Surrogate-model predictions

Q: What does surrogate r2SCAN+rVV10 give for a TaSi2(10-10) (P6422)/BaS(100) (Fm-3m) junction (remark: this method failed a lab check: work of separation)?
A: The work of separation (WoS) is 1.08 J m⁻².

Task: estimate the surrogate r2SCAN+rVV10 result for a TaNi2(110) (I4/mmm)/SiTe2(0001) (P-3m1) junction.
Answer: work of separation (WoS) 2.45 J m⁻²

Q: What does surrogate r2SCAN+rVV10 give for an Y4C5(110) (Pbam)/Ba2ZnSb2(010) (Ibam) junction (remark: this method failed a lab check: work of separation)?
A: The work of separation (WoS) is 0.87 J m⁻².

Q: What does surrogate r2SCAN+rVV10 give for a TiSe(10-10) (P63/mmc)/LiGa(100) (Fd-3m) junction?
A: The work of separation (WoS) is 1.13 J m⁻².

Q: What does surrogate r2SCAN+rVV10 give for a MgF2(101) (P42/mnm)/Ge(100) (Fd-3m) junction?
A: The work of separation (WoS) is 0.45 J m⁻².

Task: estimate the surrogate r2SCAN+rVV10 result for P6/mmm HfB2(0001) on I4/m Nb4N5(100).
Answer: work of separation (WoS) 4.34 J m⁻²

Q: What does surrogate r2SCAN+rVV10 give for a Pt2Si(112) (I4/mmm)/Pb2ZrTiO6(110) (I4mm) [perovskite (100)] junction (remark: this method failed a lab check: work of separation)?
A: The work of separation (WoS) is 1.15 J m⁻².

Task: estimate the surrogate r2SCAN+rVV10 result for W(110) on In2O3(01−12) (corundum structure) (remark: this method failed a lab check: a work of adhesion's change between two substrates).
Answer: interfacial cleavage energy 3.06 J m⁻²